Estimates for ideal, clean interfaces

Compound & Method & Remark & Work of separation [J/m²] \\
\hline
Fd$\bar{3}$m C (111) covered by R$\bar{3}$m Th$_3$N$_4$ (0001) & ML-r2SCAN+rVV10 & - & 3.32 \\
F$\bar{4}$3m GaN (111)A covered by P6$_3$/mmc Sm (0001) & ML-r2SCAN+rVV10 & this method failed a lab check: work of separation & 3.64 \\
I4/mmm Pr$_2$O$_2$Te (101) covered by Pnma Pt$_2$Ge$_3$ (100) & ML-r2SCAN+rVV10 & this method failed a lab check: work of separation & 1.21 \\
R3m InSe(0001) on P63/mmc GaS(0001) & ML-r2SCAN+rVV10 & - & 0.2 \\
Fm$\bar{3}$m Rb$_2$Se (110) covered by R$\bar{3}$m CaCN$_2$ (11$\bar{2}$0) & ML-r2SCAN+rVV10 & - & 0.73 \\
R$\bar{3}$m SrNiF$_6$ (11$\bar{2}$0) covered by C2/c Lu$_2$SiO$_5$ (10$\bar{1}$) & ML-r2SCAN+rVV10 & - & 1.08 \\
Pm$\bar{3}$m MgAu (110) covered by Pm$\bar{3}$m LaCd (110) & ML-r2SCAN+rVV10 & - & 1.78 \\
F$\bar{4}$3m ZnSe (111)B covered by Im$\bar{3}$m W (110) & ML-r2SCAN+rVV10 & this method failed a lab check: work of separation & 2.2 \\
Fd$\bar{3}$m CoAl$_2$O$_4$ (111) covered by Fm$\bar{3}$m Au (111) & ML-r2SCAN+rVV10 & this method failed a lab check: work of separation & 0.95 \\
I4/mmm VNi$_3$ (001) covered by Pbcn W$_2$C (101) & ML-r2SCAN+rVV10 & - & 5.3 \\
I4/mcm W$_5$Si$_3$ (100) covered by Fm$\bar{3}$m HoTe (100) & ML-r2SCAN+rVV10 & - & 1.9 \\
Pbcn Rh$_2$O$_3$ (100) covered by Cmc2$_1$ Bi$_2$GeO$_5$ (100) & ML-r2SCAN+rVV10 & - & 2.01 \\